Estimates, from a fitted model

# ML-estimated enthalpy of formation [eV atom⁻¹]; ML-estimated volume modulus [gigapascals]; ML-estimated shear modulus G [GPa]
Zr<sub>7</sub>Al<sub>3</sub>: -0.37 100 46.2
Fe<sub>1.35</sub>Ge<sub>1.65</sub>O<sub>4</sub>: -1.72 107 45.8
Na2BeH4: -0.29 23.1 17.5
Zn3Fe2Si3O12 (Ia-3d): -2.40 171 79
ScSiB<sub>6</sub>C<sub>3</sub>: -0.31 176 138
Mo<sub>0.12</sub>Pt<sub>2.88</sub>: 0.02 284 64
Ti<sub>3.59</sub>Zr<sub>1.41</sub>Sn<sub>3</sub>: -0.56 108 56
CsSe: -1.15 13.7 6.5
Fe2N0.2275O0.6825: -0.57 142 51
NaN: -0.09 31.9 19.9
NaHCl<sub>2</sub>: -1.42 15.1 7.6
CuAsTe: -0.07 53 22.8
Rh<sub>5</sub>Si<sub>3</sub>: -0.79 222 84
Ti<sub>0.99</sub>Ta<sub>0.01</sub>O<sub>2</sub>: -3.27 210 102
NiNaS<sub>2</sub>: -0.77 46.4 24.7
Sn<sub>4</sub>Ba<sub>9</sub>: -0.65 20.8 10.7